Surrogate-model predictions

## alpha-Ge, Zn on Ge's site next to interstitial Mn
ML-estimated HSE06 results
binding energy of the pair in charge state 0: 1.46 eV

## monoclinic HfO2 (P21/c), nearest-neighbor pair of a Hf vacancy and Mn substituting for Hf
surrogate HSE06 results
energy released by the reaction Mn_Hf(+1) + v_Hf(0) → Mn_Hf–v_Hf(+1): 0.57 eV

## hafnon (HfSiO4), empty O lattice site paired with an extra Fe atom between lattice sites at nearest-neighbour distance
ML-predicted HSE06 results
pair binding energy at total charge +5: -1.5 eV

## tetragonal SrTiO3, Mo on the Sr site next to a Zr_Ti substitution
ML-estimated HSE06 results
binding energy associated with Mo_Sr(-1) + Zr_Ti(0) → Mo_Sr–Zr_Ti(-1): 0.02 eV

## 4H-SiC (P63mc), Cl on C's site next to Cl on C's site
ML-predicted HSE06 results
binding energy in the neutral charge state: 1.17 eV

## α-Al2O3, first-neighbour pair formed by a single Ge atom replacing Al and the Li_Al substitutional defect
ML-estimated HSE06 results
binding energy (positive if they attract) (Ge_Al(+1) + Li_Al(-1) → Ge_Al–Li_Al(0)): 0.79 eV

## wurtzite ZnO, complex of Te on the O site and interstitial Zn
ML-HSE06 results
binding energy (positive if they attract) (Te_O(0) + Zn_i(+2) → Te_O–Zn_i(+2)): 0.39 eV

## crystalline InGaZnO4, with Ga and Zn ordered in rows, nearest-neighbor pair of lithium in place of one indium atom and a hafnium atom occupying an indium site
ML-HSE06 results
reaction energy gain for Hf_In(+1) + Li_In(-1) → Hf_In–Li_In(0): 0.61 eV